# Estimates from a network trained on simulations (not calculations)

With ML-r2SCAN meta-GGA, we obtain for Al0.7Ge0.3O1.65 glass (remark: a learned potential made the glass) a static dielectric constant of 9.
With ML-r2SCAN+U, with PBEsol+U's ε∞, we obtain for CrTi2Nb2O8 (space group P1) a static dielectric constant of 23.
Calculations on BaBi2Te4 (space group Pnma) with ML-r2SCAN meta-GGA (remark: without LO-TO splitting) yield a highest zone-center phonon frequency of 144 cm⁻¹.
With ML-r2SCAN meta-GGA, we obtain for a neutral Ta vacancy defect in calcium pyrotantalate (space group Cmcm) (Ta-rich) a formation energy of 15.6 eV.
With ML-r2SCAN meta-GGA, we obtain for Na2Sc2ZrS6 (space group C2/m) a bulk modulus of 43 GPa.
With ML-r2SCAN meta-GGA, we obtain for YAl2TlMoO9 (space group P-1) (remark: without LO-TO splitting) a highest zone-center phonon frequency of 863 cm⁻¹.
Calculations on BaLa2In2Se7 (space group Pbam) with ML-HSE06 hybrid DFT yield an electronic permittivity of 7.6.
With ML-r2SCAN+rVV10 with HSE06 band edges, we obtain for Cd on the Ge site in GeCd2Se3 (space group Cc) (in the growth that favours it most) (remark: further charges may be stable) a formation energy with Fermi level in mid gap of 0.2 eV.
With ML-r2SCAN meta-GGA, we obtain for NaIO2F2 (space group Pca21) (remark: without LO-TO splitting) a highest zone-center phonon frequency of 850 cm⁻¹.
With ML-r2SCAN+rVV10 with HSE06 band edges, we obtain for the AlP(110) (F-43m)/Ge(100) (Fd-3m) heterojunction a valence offset (film less substrate) of -1.7 eV.
Calculations on AuSc7Ac24O48 (space group C2) with ML-PBE0 yield an estimated band gap of 3.5 eV.
With ML-r2SCAN+rVV10 with HSE06 band edges, we obtain for Rh(001) on Ca-ended CaZrO3(010) (orthorhombic perovskite structure) an electron barrier of 2.3 eV.
With ML-r2SCAN meta-GGA, we obtain for LaNi3Rh2 (space group Cmmm) a bulk modulus of 163 GPa.
Calculations on In3Cu2NiGeP6 (space group Cm) with ML-r2SCAN+rVV10 yield a shear modulus of 35 GPa.
Calculations on the (01-1) surface of LaEuAlO4 (space group P1) with ML-r2SCAN meta-GGA yield an ionization potential of 2.0 eV.
Calculations on SrY2WTe6 (space group Pm) with ML-r2SCAN meta-GGA yield an estimated band gap of 0.0 eV.
Calculations on In2AsP(001) covered by NiGa with ML-r2SCAN meta-GGA yield an interface energy of 0.9 J/m².
Calculations on substitutional B on the Ge site in K2GeSe3 (space group P-1) with ML-HSE06 hybrid DFT (remark: further charges may be stable) yield a transition level above valence band (+1/0) of 0.6 eV.
Calculations on Ba2SrZrO5 (space group Pnnm) with ML-HSE06 hybrid DFT yield an estimated band gap of 4.5 eV.
With ML-r2SCAN+rVV10, we obtain for TaSi2(0001) (P6422) on an Al2TiO5(010) (Cmcm) substrate (remark: this method failed a lab check) a work of separation of 1.2 J/m².
Calculations on Ta(110) bonded to BaWO4(101) with ML-r2SCAN+rVV10 (remark: this method failed a lab check) yield a work of separation of 0.9 J/m².
Calculations on Cr3ZrO6 (space group R-3) with ML-HSE06 hybrid DFT yield an electronic permittivity of 5.0.
Calculations on Na3Cd2PtO6 (space group C2/m) with ML-r2SCAN meta-GGA yield a plasma frequency of 1.1 eV.
With ML-HSE06 with spin–orbit coupling, we obtain for the InxAl1−xAs (x = 0.125)–AlAs1−xPx (x = 0.0625) heterointerface (substrate: AlAs(110)) (remark: this method failed a lab check) an electron barrier from the first layer into the second of 0.0 eV.
With ML-r2SCAN meta-GGA, we obtain for I solute in hcp Co at 400 K a free energy of segregation to grain boundaries of -1.2 eV.
With ML-r2SCAN with hybrid band edges, we obtain for the amorphous Ta0.6Dy0.4O2.1/4H-SiC heterojunction (remark: a learned potential made the glass; this method failed a lab check; 4f levels left out) an electron barrier of 0.3 eV.
With ML-r2SCAN meta-GGA, we obtain for Ca5Sc5In3Sn3 (space group I4/mcm) a plasma frequency of 1.2 eV.
With ML-HSE06 with spin–orbit coupling, we obtain for In0.5625Al0.4375As0.5Sb0.5/CdSe on InAs(001) (remark: this method failed a lab check) an electron barrier from the first layer into the second of -0.6 eV.
Calculations on substitutional Cl on the O site in Ge7H7LiO4 (space group P21/c) with ML-r2SCAN+rVV10 with HSE06 band edges (remark: further charges may be stable) yield a transition level above valence band (+1/0) of 1.8 eV.
Calculations on the (100) surface of NbRu6Ga5 (space group Cmmm) with ML-r2SCAN meta-GGA yield a surface energy of 2.0 J/m².
With an ML model of the study of a defect (r2SCAN+rVV10, against HSE06's band edges), we obtain for interstitial H in Zn3P2 (space group P42/nmc) (remark: further charges may be stable) a defect's formation energy in mid-gap, under the growth that favours it of 1.5 eV.
With ML-r2SCAN+rVV10, we obtain for W3Te4Se2 (space group P-6m2) (remark: without LO-TO splitting) a highest zone-center phonon frequency of 287 cm⁻¹.